| compound | symmetry | functional | E_f [eV per atom] |
|---|---|---|---|
| As3BaBiCaP | P1 | ML-r²SCAN+rVV10 | -0.76 |